Compound & Symmetry & System & Functional & Remark & Result \\
\hline
ErThC & P4/nmm & - & ML-r2SCAN+rVV10 & 4f levels left out & estimated band gap 0.00 eV \\
a-Se$_{60}$As$_{23}$Si$_{11}$Sb$_6$ & - & - & ML-r2SCAN+rVV10 & a learned potential made the glass & formation energy -0.17 eV/atom \\
copper scandium oxide (10$\bar{1}$0) (P6$_3$/mmc) grown on sodium iodide (100) (Fm$\bar{3}$m) & - & - & ML-r2SCAN+rVV10 with HSE06 band edges & - & valence offset (film less substrate) 0.39 eV \\
BaAg2MgV2O8 & P-3 & F on O's site & ML-HSE06 & further charges may be stable & transition level above valence band (+1/0) 2.53 eV \\
orthorhombic Mg$_2$CsCl$_5$(010) surface & Cmmm, No. 65 & - & ML-r2SCAN+rVV10 & - & surface energy 0.23 J/m² \\
KNaScInO4 & P21/m & (10-2) surface, from the bulk band edges & ML-r2SCAN & - & ionization energy 4.48 eV \\
monoclinic Ag$_4$Mg$_7$Ca$_3$(112) surface & C2/m, No. 12 & - & ML-RPBE & - & adsorption energy of CO by RPBE -0.52 eV \\
monoclinic CoSb$_7$P$_8$O$_{32}$ & Cm, No. 8 & - & ML-rev-vdW-DF2 & - & formation energy -1.91 eV per atom \\
strontium pyroborate (001) (P2$_1$/c) covered by rhodium (110) (Fm$\bar{3}$m) & - & - & ML-r2SCAN+rVV10 with HSE06 band edges & this method failed a lab check & electron barrier 2.44 eV \\
rhombohedral elemental antimony & R$\bar{3}$m, No. 166 & dilute limit of Ti doping & ML-r2SCAN+rVV10 & - & heat of solution from its element 0.70 eV \\
tetragonal VPrKO$_4$ & P4/nmm, No. 129 & - & ML-HSE06 & 4f levels left out & estimated band gap 2.81 eV \\
orthorhombic Pu$_5$Mg$_3$Tc$_3$As$_4$Rh$_2$ & Pmm2, No. 25 & - & ML-HSE06 & - & estimated band gap 0.00 eV \\
β-Ga$_2$O$_3$ (001) with a rhodium ditelluride overlayer & - & - & ML-r2SCAN with HSE06 band edges & this method failed a lab check & electron barrier 1.25 eV \\
P4/mmm MnAl(101) on P63/mmc Nb2AlC(0001), fit 2 & - & - & ML-r2SCAN+rVV10 & this method failed a lab check & work of separation 4.40 J/m² \\
rhombohedral TcAl$_{16}$Bi$_{15}$O$_{48}$ & R3, No. 146 & - & ML-r2SCAN & - & estimated band gap 1.05 eV \\
a-SiO$_2$-Al$_2$O$_3$-MgO (22 mol% Al$_2$O$_3$ and 3.7 mol% MgO, balance SiO$_2$) & - & - & ML-r2SCAN & a learned potential made the glass & formation energy -2.97 eV/atom \\
tetragonal ZnCd$_4$Te$_5$ & I$\bar{4}$, No. 82 & - & ML-r2SCAN+rVV10 & - & estimated band gap 1.26 eV \\
a-Te$_{82}$In$_{11}$Ga$_7$ & - & - & ML-r2SCAN+rVV10 & a learned potential made the glass & Young's modulus 21.6 GPa \\
a-Al$_{0.5}$Si$_{0.38}$La$_{0.12}$O$_{1.15}$N$_{0.36}$ & - & - & ML-r2SCAN & a learned potential made the glass & formation energy -2.63 eV/atom \\
monoclinic VAs$_4$O$_{12}$ & C2/c, No. 15 & temperature: 300 K & ML-r2SCAN & - & isotopically pure lattice thermal conductivity 4.9 W/(m K) \\
tetragonal SnPbTe$_2$ & P4/mmm, No. 123 & H$_{\mathrm{i}}$ & an ML model of the study of a defect (r2SCAN+rVV10, against HSE06's band edges) & further charges may be stable & defect's formation energy in mid-gap, under the growth that favours it 1.61 eV \\
triclinic Al$_8$ZrY$_3$ & P$\bar{1}$, No. 2 & - & ML-r2SCAN & - & plasma frequency 2.96 eV \\
a-B$_2$O$_3$-BaO-HfO$_2$ (41.4 mol% BaO and 15.7 mol% HfO$_2$, balance B$_2$O$_3$) & - & - & ML-r2SCAN+rVV10 & a learned potential made the glass & Young's modulus 49.0 GPa \\
Fe7Al8 & P4/mmm & - & ML-r2SCAN & - & estimated band gap 0.00 eV \\